Machine-learning estimates, not calculations

surrogate r²SCAN+rVV10 predicts that cubic PaN(100) on top of trigonal Rb2PtC2(10-10) (remark: this method failed a lab check: work of separation) has a work of separation of 0.5 J/m².